ML-r²SCAN gives Sr<sub>2</sub>Ca<sub>17</sub>Cu<sub>7</sub>Si<sub>4</sub>Ge<sub>3</sub> (space group R-3m, no. 166) a daylight through a 10 nm film of 32.9 %.